{"compound": "Sc3MnIn3Ge2", "space_group": "P-62m", "system": "Mn migration by the vacancy mechanism, path: the easiest", "method": "ML-r2SCAN on a learned potential's paths", "migration barrier [eV]": 1.42}
{"compound": "bilayer of LiTa2S4", "method": "ML-r2SCAN+rVV10", "remark": "this method failed a lab check", "separation work [J/m2]": 0.395}